ML-r²SCAN gives HfTiAl (Pnma, orthorhombic) a permittivity at 633 nm (ε1) of 2.8.